Surrogate-model predictions

We ran ML-predicted HSE06 on Li on In's site next to Zn on In's site in zinc-blende InP (F-43m) and found that its E_b for neutral pair from neutral constituents (isolated defects minus complex) is 0.53 eV. When Cl on N's site next to Ge on Si's site in Si2N2O (Cmc21) is calculated with surrogate HSE06, the E_b for Fermi level in the middle of the gap (isolated defects minus complex) is 0.85 eV. When the Ga_In-Ta_Ga associate in ZnGaInO4 (P2/m) (atomically ordered alloy) is calculated with surrogate HSE06, the E_b for Fermi level at the valence band maximum (isolated defects minus complex) is -0.04 eV. When a complex of N substituting for O and interstitial vanadium in monoclinic HfO2 is calculated with ML-HSE06, the E_b for (N_O-vanadium_i)^{••} from N_O′ + vanadium_i^{•••} (isolated defects minus complex) is 1.63 eV. We ran ML-predicted HSE06 on Sb on Ge's site next to interstitial Li in diamond-cubic Ge (Fd-3m) and found that its E_b for (Sb_Ge-Li_i)^{••} from Sb_Ge^{•} + Li_i^{•} (isolated defects minus complex) is -0.3 eV. When the Ca_Zr-P_Zr associate in m-ZrO2 is calculated with surrogate HSE06, the E_b for (Ca_Zr-P_Zr)^{•} from Ca_Zr^{×} + P_Zr^{•} (isolated defects minus complex) is 1.09 eV. We ran estimated HSE06 on the F_O-Ti_Zn associate in wurtzite ZnO and found that its E_b for Fermi level at the valence band maximum (isolated defects minus complex) is -1.22 eV. When interstitial F next to interstitial N in diamond cubic Si (Fd-3m) is calculated with surrogate HSE06, the E_b for (F_i-N_i)^{×} from F_i^{•} + N_i′ (isolated defects minus complex) is 2.15 eV.